Approximate values: calculated results with some random noise added.

[approximate DFT-r2SCAN] The free energy change per solute atom on segregation from the bulk to grain boundaries for Ru in Mo at 650 K is -1.05 eV.
The free energy change per solute atom on segregation from the bulk to grain boundaries that approximate DFT-r2SCAN assigns to the Au host with Pb solute at T = 650 K is about -0.34 eV.
Next is the Ag host with H solute at T = 400 K, where approximate DFT-r2SCAN puts the free energy change per solute atom on segregation from the bulk to grain boundaries at about 0.01 eV.
As for Ni in Au at 550 K, the free energy change per solute atom on segregation from the bulk to grain boundaries with approximate DFT-r2SCAN comes out at about 0.15 eV.
The approximate DFT-r2SCAN number for the free energy change per solute atom on segregation from the bulk to grain boundaries of Co in Ir at 500 K is -0.2 eV.
Approximate DFT-r2SCAN puts the free energy change per solute atom on segregation from the bulk to grain boundaries for the Au host with Tl solute at T = 450 K at about -0.6 eV.
Estimated free energy change per solute atom on segregation from the bulk to grain boundaries for Bi in Al at 700 K (approximate DFT-r2SCAN): -1.02 eV.
As for Sn in Rh at 400 K, the free energy change per solute atom on segregation from the bulk to grain boundaries with approximate DFT-r2SCAN comes out at -0.6 eV.
Applied to As in Ru at 550 K, approximate DFT-r2SCAN gives the free energy change per solute atom on segregation from the bulk to grain boundaries as -1.11 eV.
With the approximate DFT-r2SCAN functional, the free energy change per solute atom on segregation from the bulk to grain boundaries for the Al host with Sn solute at T = 600 K works out to about -0.73 eV.
Property: free energy change per solute atom on segregation from the bulk to grain boundaries; system: the Pd host with Au solute at T = 800 K; approximate DFT-r2SCAN value: 0.1 eV.
Our approximate DFT-r2SCAN estimate of the free energy change per solute atom on segregation from the bulk to grain boundaries for the W host with Sb solute at T = 400 K is -1.89 eV.
Density functional theory with approximate DFT-r2SCAN puts the free energy change per solute atom on segregation from the bulk to grain boundaries for the Ru host with C solute at T = 400 K at about -1.1 eV.
The approximate DFT-r2SCAN prediction for the free energy change per solute atom on segregation from the bulk to grain boundaries of the Ti host with Ca solute at T = 500 K is -0.33 eV.
Approximate DFT-r2SCAN puts the free energy change per solute atom on segregation from the bulk to grain boundaries for the Mo host with Cl solute at T = 500 K at -2.18 eV.
For reference, the approximate DFT-r2SCAN free energy change per solute atom on segregation from the bulk to grain boundaries for Cu in Mo at 400 K is -1.1 eV.
For the free energy change per solute atom on segregation from the bulk to grain boundaries of Sr in Pd at 400 K, approximate DFT-r2SCAN yields -1.2 eV.
If you need the free energy change per solute atom on segregation from the bulk to grain boundaries for the Ta host with Mn solute at T = 400 K, approximate DFT-r2SCAN gives about -0.71 eV.
